Rough figures, taken from calculations and perturbed at random

monoclinic ZrO2 (space group P21/c), O monovacancy immediately neighbouring the V_O defect; approximate HSE06; binding energy at E_F = the conduction band's bottom 0.23 eV
wurtzite GaN (space group P63mc), interstitial Ga beside a Sc atom occupying a Ga site; approximate HSE06 (remark: the host may rearrange around Sc_Ga–Ga_i(-1)); pair binding energy at total charge -1 0.76 eV